ML-r²SCAN gives Au3Bi2Sb2 (P21/c) a plasma frequency along the direction where it is highest of 5.13 eV.
ML-r²SCAN+U and HSE06 gives MgY₂O₄ (Fd-3m, cubic) a ν of the strongest IR band of 286 cm-1.